Compound & Space group & Case & Method & Result \\
\hline
single-layer SnO/Au(100) interface & - & - & ML-r2SCAN+rVV10 & rigid work of separation 1.31 J/m^2 \\
Ba4Se3S & P2/c, monoclinic & at 300 K & ML-r2SCAN+rVV10 & isotopically pure lattice thermal conductivity 5.4 W/m·K \\